Approximate values: calculated results with some random noise added.

The entry for F_N-Sc_Ga in GaN records the approximate DFT-r2SCAN lowest energy found relative to the nearest-neighbour configuration for defects 3.74 Å apart in charge state +2 as 0.38 eV.
With exchange and correlation described by approximate DFT-r2SCAN, the lowest energy found relative to the nearest-neighbour configuration for defects 4.21 Å apart in charge state +2 for F_O-F_O in ZrSiO4 (I41/amd, No. 141) is 0.0 eV.
Next is Va_O-Va_O in tetragonal SrTiO3 (I4/mcm, No. 140) (remark: sensitive to the host's soft mode; the perfect host can distort, which the reference lacks; v_O–v_O(+4) may not be converged), where approximate DFT-r2SCAN puts the lowest energy found relative to the nearest-neighbour configuration for defects 4.68 Å apart in charge state +4 at 0.46 eV.
Applied to B_Be-F_O in wurtzite BeO (P63mc, No. 186) (remark: B_Be–F_O can rearrange into a lower defect), approximate DFT-r2SCAN gives the lowest energy found relative to the nearest-neighbour configuration for defects 3.16 Å apart in charge state +2 as -0.40 eV.
The approximate DFT-r2SCAN data give the lowest energy found relative to the nearest-neighbour configuration for defects 5.08 Å apart in charge state +2 for Ge on In's site next to Ge on In's site in bixbyite In2O3 (Ia-3) as 0.47 eV.
What does approximate DFT-r2SCAN give for the lowest energy found relative to the nearest-neighbour configuration for defects 4.28 Å apart in charge state +3 of Ti_In-Va_O in c-In2O3? 0.3 eV.
Evaluating the lowest energy found relative to the nearest-neighbour configuration for defects 4.36 Å apart in charge state -2 for In on Hf's site next to N on O's site in monoclinic HfO2 (P21/c) with approximate DFT-r2SCAN gives 0.14 eV.
Density functional theory with approximate DFT-r2SCAN puts the lowest energy found relative to the nearest-neighbour configuration for defects 4.61 Å apart in charge state -1 for Al_Zn-Va_Zn in InGaZnO4 (P2/m, No. 10, ordered alloy structure) at about 0.39 eV.
The predicted lowest energy found relative to the nearest-neighbour configuration for defects 3.89 Å apart in charge state -1 for Al on Si's site next to C on Si's site in β-Si3N4 (P63/m), using approximate DFT-r2SCAN, is about 0.44 eV.
The lowest energy found relative to the nearest-neighbour configuration for defects 2.95 Å apart in charge state +2 obtained with approximate DFT-r2SCAN for Ge_C-S_C in cubic diamond (C) is -0.79 eV.
Estimated lowest energy found relative to the nearest-neighbour configuration for defects 3.61 Å apart in charge state -2 for Mg_B-Mg_B in cubic BN (approximate DFT-r2SCAN): -0.38 eV.
The approximate DFT-r2SCAN functional places the lowest energy found relative to the nearest-neighbour configuration for defects 3.85 Å apart in charge state 0 for B_Si-Bi_Si in Si at about 0.09 eV.
